According to ML-r²SCAN with HSE06 band edges, TiRu on a β-Ga<sub>2</sub>O<sub>3</sub>(-201) substrate (remark: this method failed a lab check) has an electron Schottky barrier of -0.18 eV. According to ML-r2SCAN, the (11-20) face of TiCdBe<sub>2</sub>CoO<sub>5</sub> (space group R3m, no. 160) has an E<sub>vac</sub> − E<sub>VBM</sub> of 4.02 eV. According to ML-r²SCAN+rVV10, P6/mmm HfB2(0001) on R-3m Sb(0001) (remark: this method failed a lab check) has a W<sub>sep</sub> of 2.22 J/m². At the ML-r2SCAN level, Ti<sub>3</sub>Co<sub>4</sub>In (space group P4/mmm, no. 123) shows an elastic shear modulus of 93 GPa. At the ML-r2SCAN level, Cr<sub>28</sub>GaCo<sub>5</sub>Si<sub>2</sub>Ru (space group P4/mmm, no. 123) shows an estimated band gap of 0.00 eV. At the ML model of the study of adsorption in HSE06 (starting from r²SCAN's structures) level, the (031) surface of Ni12Sn3Pd3Au8 (space group C222) shows an E<sub>ads</sub>(H) from HSE06 of -0.59 eV. At the ML-r2SCAN level, KBaSrAlC<sub>8</sub>O<sub>10</sub> (space group P1, no. 1) shows a compression modulus of 39.2 GPa. According to ML-r²SCAN with hybrid band edges, the Hf<sub>0.9</sub>Y<sub>0.1</sub>O<sub>1.95</sub>–germanium interface (remark: a learned potential made the glass; this method failed a lab check) has a ΔE<sub>c</sub> (barrier for electrons) of 2.71 eV. According to ML-r2SCAN, LaCoSi2 (space group R-3m) has a compression modulus of 115 GPa. At the ML-r2SCAN level, τ-boride Ni<sub>21</sub>B<sub>6</sub>Sb<sub>2</sub> shows a bulk resistivity at room temperature of 30.9 uOhm cm. At the ML-r²SCAN+rVV10 level, C6H6CdN4O4 (space group P-1) shows an electron effective mass of 8.6 m₀. According to ML-r2SCAN, the (103) face of V<sub>2</sub>Nb<sub>3</sub>O<sub>10</sub> (space group P4<sub>2</sub>/mnm, no. 136) has a vacuum work function of 4.80 eV. According to ML-r²SCAN+rVV10, amorphous zinc titanium indium tin oxide (Zn<sub>0.74</sub>Ti<sub>0.11</sub>In<sub>0.08</sub>Sn<sub>0.07</sub>O<sub>1.22</sub>) (remark: a learned potential made the glass) has a modulus of elasticity in tension of 101 GPa. At the ML-r²SCAN with HSE06 band edges level, Li on Zn's site in Cu2ZnGeS4 (space group I-4) (remark: further charges may be stable) shows an acceptor ionization energy (0/-1) of 0.07 eV. At the ML model of the study of adsorption in HSE06 (starting from r²SCAN's structures) level, the (010) face of Ti<sub>3</sub>CTe<sub>3</sub> (space group P2<sub>1</sub>/m, no. 11) shows an E<sub>ads</sub>(S) from HSE06 of -0.72 eV. According to ML-r2SCAN, Ta<sub>3</sub>Ti/zirconia (remark: a learned potential made the glass) has an unrelaxed interfacial separation energy per unit area of 4.03 J/m².